According to ML-r2SCAN+rVV10, C21H12 [R3c] has a valence-band hole effective mass of 6 m_0.
According to ML-r2SCAN+U, Mn2CoAsSe2O12 [Cm] has an electron effective mass m* of 1.7 m_0.
At the ML-r2SCAN+rVV10 with HSE06 band edges level, Rb2PtC2(10-10) grown on Bi2Al4O9(100), lattice match 2 shows a valence band lineup (film measured from the substrate) of 2.6 eV.
At the ML-DFT (r2SCAN) level, the (100) surface of TiTc2Si [Fm-3m] shows an E_surf of 2.5 J m-2.
At the ML-r2SCAN+rVV10 level, C12H9BrN4O [R-3m] shows an electron effective mass m* of 6 m_0.
According to ML-DFT (r2SCAN), cubic W6Al6N [Fd-3m, cubic] has an incompressibility of 234 GPa.
At the ML-RPBE level, the (102) face of monoclinic C13H11NOS [P2_1, monoclinic] shows an adsorption energy of atomic hydrogen at the GGA-RPBE level of 0.5 eV.
According to ML-r2SCAN+U, the (100) surface of MnCo2F8 [Cmmm] has an ionization energy of 7.6 eV.
According to ML-r2SCAN+rVV10, a-ZnO–PbO (50 mol% ZnO, 50 mol% PbO) (remark: a learned potential made the glass) has a formation energy relative to the pure elements of -1.4 eV/atom.
According to ML-DFT (r2SCAN), cubic WZr6 [Fm-3m, cubic] has an incompressibility of 108 GPa.
According to ML-r2SCAN+rVV10 with HSE06 band edges, Lu2O3(100) grown on SrZnO2(100) has a valence band lineup (film measured from the substrate) of -0.8 eV.
According to ML-r2SCAN+rVV10, the (20-1) face of monoclinic BaLaAgS3 [C2/m, monoclinic] has an ionization energy of 5.0 eV.